Surrogate-model predictions

{"formula": "wurtzite GaN", "case": "nearest-neighbor Li_i–Cr_i pair", "xc": "ML-DFT-HSE06", "remark": "shallow levels aren't counted", "transition level above valence band (+2/+1) [eV]": 2.17}